Machine-learning estimates, not calculations

We ran ML-estimated r²SCAN+rVV10 on a film of Pd2Si (0001) on VTc (111) and found that its work of separation is 4.02 J/m².

We ran ML-estimated r²SCAN+rVV10 on a film of Pd2Si (11-21) on Th3P4 (110) (remark: this method failed a lab check: work of separation) and found that its work of separation is 1.85 J/m².

We ran ML-estimated r²SCAN+rVV10 on a film of V3B4 (001) on Cr (110) and found that its work of separation is 4.58 J/m².

When Co(0001) on Ti-ended CaTiO3(010) (orthorhombic perovskite structure) is calculated with ML-estimated r²SCAN+rVV10 (remark: this method failed a lab check: a work of adhesion's change between two substrates), the work of separation is 1.63 J/m².

We ran ML-estimated r²SCAN+rVV10 on a film of SrPd5 (11-21) on ZrB12 (111) and found that its work of separation is 3.73 J/m².

When P6/mmm AlB2(0001) on P6/mmm MgB2(0001) is calculated with ML-estimated r²SCAN+rVV10, the work of separation is 4.93 J/m².

When a film of RuO2 (110) on Sr (0001) is calculated with ML-estimated r²SCAN+rVV10, the work of separation is 3.44 J/m².

We ran ML-estimated r²SCAN+rVV10 on a film of TmTl (111) on CsH (100) (remark: this method failed a lab check: work of separation) and found that its work of separation is 0.77 J/m².

We ran ML-estimated r²SCAN+rVV10 on a film of TbHg (111) on Ba3Nb2O8 (0001) (remark: this method failed a lab check: work of separation) and found that its work of separation is 1.08 J/m².

When I41/a BaWO4(101) on I4/mmm Bi2O2Te(112) is calculated with ML-estimated r²SCAN+rVV10, the work of separation is 0.63 J/m².

We ran ML-estimated r²SCAN+rVV10 on a film of NbTe4 (110) on AlP (110) (remark: this method failed a lab check: work of separation) and found that its work of separation is 0.62 J/m².

We ran ML-estimated r²SCAN+rVV10 on Pm-3m VTc(110) on I4/mmm XeF2(101) (remark: this method failed a lab check: work of separation) and found that its work of separation is 3.42 J/m².